Surrogate-model predictions

estimated r2SCAN+rVV10 gives Fm-3m zirconia(111) with a P6_3/mmc ruthenium(0001) overlayer (remark: this method failed a lab check: work of separation) an interface separation energy of 1.53 J/m².

estimated r2SCAN+rVV10 gives Pm-3m TiTc(110) on P4/mmm TaRu(101) an interface separation energy of 6.22 J/m².

estimated r2SCAN+rVV10 predicts that Pm-3m Ti3AlC(100) with a P4_2/mnm chromium dioxide (100) overlayer has an interface separation energy of 3.91 J/m².

estimated r2SCAN+rVV10 predicts that P6_3/mmc tungsten disulfide (0001) with a P4_2/n Hf3Ge(110) overlayer (remark: this method failed a lab check: work of separation) has an interface separation energy of 2.32 J/m².

estimated r2SCAN+rVV10 gives Fd-3m zinc gallate (110) with a P-43m copper tantalum telluride (110) overlayer an interface separation energy of 0.99 J/m².

estimated r2SCAN+rVV10 gives Fm-3m mercuric fluoride (110) with an I4/mmm titanium trialuminide (001) overlayer (remark: this method failed a lab check: work of separation) an interface separation energy of 3.9 J/m².

estimated r2SCAN+rVV10 gives Pm-3m cesium lead fluoride (110) with a Pn-3m silver oxide (100) overlayer an interface separation energy of 0.75 J/m².

estimated r2SCAN+rVV10 predicts that P42/mnm RuO2(100) on P42/mnm GeO2(101) (remark: this method failed a lab check: work of separation) has an interface separation energy of 2.33 J/m².

estimated r2SCAN+rVV10 gives P4/nmm zirconium silicon selenide (001) with a Fm-3m lead(100) overlayer an interface separation energy of 0.56 J/m².

estimated r2SCAN+rVV10 gives P6_3mc cadmium sulfide (10-10) with a P4/nmm TaMoN(001) overlayer (remark: this method failed a lab check: work of separation) an interface separation energy of 0.89 J/m².

estimated r2SCAN+rVV10 gives F-43m zinc selenide (110) with a Cmcm yttrium monosilicide (111) overlayer (remark: this method failed a lab check: work of separation) an interface separation energy of 0.9 J/m².

estimated r2SCAN+rVV10 gives Fd-3m YRh2(100) on Fm-3m CeO2(110) (remark: this method failed a lab check: work of separation) an interface separation energy of 2.36 J/m².

estimated r2SCAN+rVV10 gives F-43m yttrium platinum antimonide (110) with an Ibam Ba2ZnAs2(010) overlayer an interface separation energy of 0.84 J/m².

estimated r2SCAN+rVV10 gives P-3m1 magnesium bromide (0001) with a Fm-3m nickel(111) overlayer (remark: this method failed a lab check: work of separation) an interface separation energy of 0.38 J/m².

estimated r2SCAN+rVV10 gives R-3m NaRhO2(0001) with an I4_1/amd tin(110) overlayer (remark: this method failed a lab check: work of separation) an interface separation energy of 0.91 J/m².

estimated r2SCAN+rVV10 gives Pm-3m lead titanate (110) with a P-43m copper niobium selenide (110) overlayer an interface separation energy of 0.87 J/m².

estimated r2SCAN+rVV10 predicts that the cobalt(0001)/orthorhombic perovskite-type lanthanum gallate (120) interface (remark: this method failed a lab check: a work of adhesion's change between two substrates) has a work of interfacial separation per unit area of 1.4 J/m².

estimated r2SCAN+rVV10 predicts that Fm-3m dysprosium dihydride (110) with a Pnma titanium monosilicide (110) overlayer has an interface separation energy of 2.05 J/m².

estimated r2SCAN+rVV10 predicts that P4_2/nmc hafnium oxide (001) with a Pm-3m Sr3SnO(100) overlayer (remark: this method failed a lab check: work of separation) has an interface separation energy of 1.89 J/m².

estimated r2SCAN+rVV10 gives Fm-3m lithium hydride (100) with a Fm-3m strontium oxide (100) overlayer an interface separation energy of 0.46 J/m².

estimated r2SCAN+rVV10 predicts that Pm-3m SrMg(100) on Pnma YF3(010) (remark: this method failed a lab check: work of separation) has an interface separation energy of 0.6 J/m².

estimated r2SCAN+rVV10 gives Cmcm zirconium monosilicide (001) with a Pm-3m Ti3AlC(110) overlayer an interface separation energy of 3.4 J/m².

estimated r2SCAN+rVV10 predicts that Fm-3m calcium(111) with a R-3 Pd20Te7(11-20) overlayer has an interface separation energy of 2.58 J/m².

estimated r2SCAN+rVV10 gives the lead(001)/bismite-type bismuth oxide (010) interface (remark: this method failed a lab check: a work of adhesion's change between two substrates) a work of interfacial separation per unit area of 0.41 J/m².